ML-r2SCAN predicts that Ca₂Cu₄MgNi₈Ti in Cm, no. 8 has an interband part of Im ε(ω) at a photon energy of 1.25 eV of 34.7.
ML-r2SCAN predicts that CoRu₇ in I4/mmm, no. 139 has an interband part of Im ε(ω) at a photon energy of 0.5 eV of 197.
ML-r2SCAN predicts that Ga₁₄O₂₄ScW in P1, no. 1 has a ρ of 6.22 g/cc.
ML-r2SCAN predicts that C₂Cr₄Fe in C2, no. 5 has a (ρλ)_max (worst transport axis) of 55 ×10⁻¹⁶ Ω m².
ML-r2SCAN+U gives O₄ScVZn in Imma, no. 74 a separation between the lowest conduction band and the next one of the same spin of 0.10 eV.
ML-r2SCAN + spin-orbit coupling predicts that K2HfTe3 in Cmcm has a r²SCAN bandgap including SOC of 0.79 eV.
ML-r2SCAN predicts that a (010)-oriented surface of O₉SiSn₂Zr₂ in Pmn2₁, no. 31 has a predicted E_g,surf of 2.30 eV.
ML-r2SCAN predicts that In₂NNi₆ in Fm-3m, no. 225 has an elastic stiffness constant C44 of 68.4 GPa.
ML-r2SCAN+rVV10 predicts that C₅H₉N₃ in P2₁2₁2₁, no. 19 has a hydrostatic pressure coefficient of the energy gap of -53 meV/GPa.
ML-r2SCAN shifted to the HSE06 gap + spin-orbit coupling gives F₄SeY₂ in P4₂/mnm, no. 136 a direct optical absorption onset E_onset at 10 μm⁻¹ of 4.61 eV.
ML-r2SCAN predicts that CaLa₂Pt₂ in P4/nmm, no. 129 has a solar absorptivity of the opaque material of 44.2 %.
ML-r2SCAN gives AsAuSb in P2₁3, no. 198 a bare Drude plasma energy of 4.41 eV.
ML-HSE06 predicts that NaBaTaO4 in P31c has a predicted direct band gap of 5.72 eV.
ML-r2SCAN predicts that As₄Gd₂S₃Se₆ in P2₁, no. 4 has a Debye temperature Θ_D based on the mean phonon frequency ⟨ω⟩ of 297 K.
ML-r2SCAN predicts that C₅Pt₇Sc₂₂Ti in P6₃/mcm, no. 193 has a DOS(E_F) of 0.82 per eV per atom.
ML-r2SCAN gives CaLa3Mg2 in P4/mmm an elastic stiffness constant C11 of 44 GPa.
ML-r2SCAN predicts that Ta₂Tc₂V₃ in C2/m, no. 12 has a figure of merit ρ_0λ of 10.1 ×10⁻¹⁶ Ω m².
ML-r2SCAN gives AuHf₃InO₁₄W₂ in P-1, no. 2 (300 K) a lattice thermal diffusivity of 0.93 mm²/s.
ML-r2SCAN predicts that Cu₃InPt₄ in I4/mmm, no. 139 has an interband part of Im ε(ω) at a photon energy of 3 eV of 12.0.
ML-r2SCAN gives BaCaCoLa₂ in P4/mmm, no. 123 a figure of merit ρ_0λ of 28.4 ×10⁻¹⁶ Ω m².
ML-r2SCAN+U predicts that FeGeSbO6 in P-31c (at 300 K) has a κ_L of 13.0 W m-1 K-1.
ML-r2SCAN+rVV10 with HSE06 band edges predicts that the CaF₂ (110)/RbHoO₂ (10-14) interface (remark: 4f levels left out) has a CBM of CaF₂ relative to RbHoO₂ of 0.98 eV.
ML-r2SCAN+rVV10 gives amorphous SiO₂-Al₂O₃-Y₂O₃ (molar ratio 59.2:24.6:16.2) (remark: a learned potential made the glass) a mean cation coordination number of 4.71.
ML-r2SCAN+U+rVV10 gives AlCl₆Mn₂ in P-31m, no. 162 a maximum local magnetic moment of 4.6 μ_B.